The following values are all machine-learning estimates of the named functional's results, rather than calculations or measurements. Some random noise has been added.

With exchange and correlation described by ML-predicted r2SCAN, the interface segregation energy (referenced to the dopant inside the semiconductor, negative if the best interface site attracts it) for carbon occupying one Si site located at the Si(001)/TiAl (L10) boundary (remark: an idealized interface) is -0.8 eV.
The ML-predicted r2SCAN value of the best-site segregation energy for beryllium on the Si sublattice at the interface of Si(111) with an overlayer of HfRh (remark: an idealized interface) is -2.4 eV.
Going by ML-predicted r2SCAN, the interfacial dopant segregation energy for the F_i defect at the interface that Ge(001) forms with Er3Si5 (remark: an idealized interface) should be -3.2 eV.
According to ML-predicted r2SCAN, the bulk-to-interface transfer energy (dopant energy at the best interface site minus that in the semiconductor) for an interface between Nb3Rh and Si(001) containing the Ru_i defect (remark: an idealized interface) equals -2.2 eV.
Evaluating the energy of segregation (dopant at the optimal interface site minus dopant in the semiconductor) for the iron interstitial at the buried interface of NiGe-covered Si(111) (remark: an idealized interface) with ML-predicted r2SCAN gives -2.28 eV.
We consider interstitial sodium at the buried interface of Lu3Si5 (AlB2 type with ordered vacancies)-covered Ge(110) (remark: an idealized interface), for which the ML-predicted r2SCAN best-site segregation energy (interface minus semiconductor interior) is about -0.8 eV.
Result for Hf5Ge3 on SiGe(001) with one beryllium atom in place of a host Si atom at the interface (remark: an idealized interface), ML-predicted r2SCAN level, segregation energy: about -2.2 eV.
Our ML-predicted r2SCAN estimate of the segregation energy per dopant atom for platinum at an interstitial site at the Pd2Si/Ge(111) interface (remark: an idealized interface) is about -2.4 eV.
Estimated bulk-to-interface segregation energy for sodium at an interstitial site at the Au/Si(111) interface (remark: an idealized interface) (ML-predicted r2SCAN): about -2.40 eV.
Within the ML-predicted r2SCAN approximation, the dopant segregation energy (positive if the dopant prefers the semiconductor interior to every interface site) for an interface between Sr (fcc) and SiGe(001) containing substitutional tellurium on the Si site (remark: an idealized interface) takes the value about -5.14 eV.
Here the segregation energy per atom (most stable interface position minus a position inside the semiconductor) for the scandium interstitial at the SiGe(001) face beneath a layer of LuSi (remark: an idealized interface) is given by ML-predicted r2SCAN as -1.3 eV.
ML-predicted r2SCAN segregation energy (best interface site versus semiconductor bulk, negative values favour pile-up) for indium substituting for Si at the buried interface of a-Hf0.5Zr0.5O1.45N0.36-covered Si(001) (remark: an idealized interface; a learned potential made the glass): -0.8 eV.
The ML-predicted r2SCAN value of the interface segregation energy (lowest-energy interface site minus semiconductor bulk site) for the P_Si substitutional defect placed at the Ti5Ge3 (Mn5Si3 type)-on-SiGe(110) interface (remark: an idealized interface) is -1.5 eV.
The ML-predicted r2SCAN data give the bulk-to-interface segregation energy for one cobalt atom in an interstitial position where Ti2Cu3 meets Si(001) (remark: an idealized interface) as -3.67 eV.
For the WN/Si(110) heterointerface hosting an extra copper atom between lattice sites (remark: an idealized interface), the segregation energy per dopant atom at the ML-predicted r2SCAN level of theory is -1.2 eV.
System: one hafnium atom in an interstitial position at the junction of ScNi2Ga and Si(110) (remark: an idealized interface); functional: ML-predicted r2SCAN; segregation energy (dopant energy at the best interface site minus that inside the semiconductor): about -2.4 eV.
